Estimates, from a fitted model

Columns: ML-estimated fundamental gap [electronvolts]; ML-estimated formation enthalpy [eV/atom]; ML-estimated melting point [K]; ML-estimated thermal conductivity [W m⁻¹ K⁻¹]; ML-estimated shear modulus [GPa]
Hg0.95In0.05BrCl is 3.35 -0.72 529 0.41 6.4
Zn4Cs10Si4S17 is 4.01 -1.35 1134 0.75 9
Ba6PrClO7 is 4.07 -3.02 1912 0.9 31
GaLiGeS4 is 3.39 -0.89 1083 3.1 19
Co3Te2MoO10 is 2.81 -1.42 1191 1.5 33
Mg0.6Cd1.4Si is 0.52 -0.04 910 4.2 35
Na0.9Cs0.1I is 5.53 -1.51 873 1.0 7.8
Mg1.17Ga0.83O3 is 5.12 -2.53 1911 9 90
Hg3Ag2Ga6S13 is 2.19 -0.63 1222 1.0 22
Cu2GeS2Se (Cmc2_1, No. 36) is 1.47 -0.35 1014 1.4 29
Sb2PbS4 is 1.54 -0.35 870 0.8 16
Ag3OCl0.3Si0.7 is 1.48 -0.61 1085 1.4 22
Ca0.8Ho0.2B6 is 0.84 -0.41 2578 15 100
Mg0.62Ni0.38O (Fm-3m, No. 225) is 4.04 -2.39 2469 15 110
Cu1.37Ag0.7Zn1.06Ge0.86Si0.1Se4 is 1.44 -0.42 1105 1.0 25
NbTeS3 is 0.88 -0.70 1115 2.3 22
Fe6Ga2Li2Ba2S15 is 0.93 -1.07 1298 1.7 24
KSe2Br5 is 2.19 -0.68 478 0.70 5.6
Na0.056Li0.644CoO2 is 1.30 -1.58 1442 6.3 57
RbTlBiS3 is 1.38 -0.63 866 0.46 12
Nd2.5Ba0.5Te4 is 1.07 -1.76 1813 0.78 26
Lu6MgO16S2 is 6.43 -3.20 1941 2.2 55
Tb2CaO4 is 5.14 -3.68 2341 2.0 64
Ba3Al2N4 is 2.42 -1.14 1655 1.9 38